At the ML-r2SCAN and r2SCAN+rVV10 level, CaCd2ZnSe4 (I-4) shows a static dielectric constant ε_0 of 8.9. At the ML-r2SCAN level, C19H16ClNO (P-1) shows a static dielectric constant ε_0 of 3.89. According to ML-r2SCAN, Ba5(PO4)3Br (P63/m) has a static dielectric constant ε_0 of 9.9. At the ML-r2SCAN and r2SCAN+rVV10 level, ordered CaSe0.25S0.75 (Cmmm) shows a static dielectric constant ε_0 of 10.8. At the ML-r2SCAN level, Ra2MgO2F2 (I4/mmm) shows a static dielectric constant ε_0 of 15.5. According to ML-r2SCAN and r2SCAN+rVV10, Ag2GeSe2Te (Cmc21) has a static dielectric constant ε_0 of 13.5. According to ML-r2SCAN and r2SCAN+rVV10, TbPS4 (I41/acd) has a static dielectric constant ε_0 of 10.6. At the ML-r2SCAN+U and HSE06 level, Fe2Cu2Ni11P4O26 (P2/c) shows a static dielectric constant ε_0 of 9.4. At the ML-r2SCAN level, Al2(CN2)3 (R-3c) shows a static dielectric constant ε_0 of 8.7. At the ML-r2SCAN and PBEsol+U level, CsCoSnS4 (Imma) shows a static dielectric constant ε_0 of 12.4. At the ML-r2SCAN+rVV10 and HSE06 level, Ga3AsS3 (Pmn21) shows a static dielectric constant ε_0 of 9.6. At the ML-r2SCANh level, Ca2YNbO6 (Pc) shows a static dielectric constant ε_0 of 28.1. According to ML-r2SCAN, Ba5PdSe4 (I4/mmm) has a static dielectric constant ε_0 of 16.7. At the ML-r2SCAN and r2SCAN+rVV10 level, BaAcGaS4 (P21/m) shows a static dielectric constant ε_0 of 15.9. According to ML-r2SCAN+U and HSE06, Be3Mn4B3O12C (P-43n) has a static dielectric constant ε_0 of 7.1. At the ML-r2SCANh level, ordered ZrAl2Si0.5Ge0.5O7 (P4mm) shows a static dielectric constant ε_0 of 14.0. According to ML-HSE06, KSrB4C3N5 (P3) has a static dielectric constant ε_0 of 8.3. At the ML-r2SCAN level, Hg2Bi2Pb2O7 (P63mc) shows a static dielectric constant ε_0 of 19.2. At the ML-r2SCAN+U+rVV10 and HSE06 level, Lu2Ni(CO3)2·4H2O (P21/c) shows a static dielectric constant ε_0 of 6.9. According to ML-r2SCAN, CsPd2Te3 (R-3m) has a static dielectric constant ε_0 of 15.5. According to ML-r2SCAN and r2SCAN+rVV10, CaSb2S4 (P1) has a static dielectric constant ε_0 of 23.2. According to ML-PBE0, AgScTi2O6 (R-3) has a static dielectric constant ε_0 of 22.1. At the ML-r2SCAN level, Na2PdO3 (C2/m) shows a static dielectric constant ε_0 of 10.0. According to ML-r2SCAN and r2SCAN+rVV10, TcF4 (P2/c) has a static dielectric constant ε_0 of 5.86. At the ML-r2SCAN level, Ca2LaNbO6 (I4/m) shows a static dielectric constant ε_0 of 43.6. At the ML-r2SCAN level, BeV2O6 (Pbcn) shows a static dielectric constant ε_0 of 34.0. According to ML-r2SCAN, AgScP2S6 (Fdd2) has a static dielectric constant ε_0 of 9.0. At the ML-r2SCAN level, Dy2TiO5 (Pnma) shows a static dielectric constant ε_0 of 15.1. At the ML-r2SCAN+rVV10, with HSE06's ε∞ level, Sn12Zn3TcTe16 (I-43m) shows a static dielectric constant ε_0 of 38.7. According to ML-r2SCAN, NaLi2As (Pnma) has a static dielectric constant ε_0 of 14.2. At the ML-r2SCAN+U and HSE06 level, InW3Cl9 (P-3) shows a static dielectric constant ε_0 of 9.2. According to ML-r2SCAN, YPbCl5O7F6 (Cmc21) has a static dielectric constant ε_0 of 9.2.